Machine-learning estimates, not calculations

The nearest-neighbour pair of one Si atom in place of a host O atom and a vacancy left by a missing Hf atom in monoclinic HfO2 was studied in estimated HSE06 (remark: shallow levels aren't counted), where its -2/-4 charge-state transition energy above the VBM equals 4.28 eV.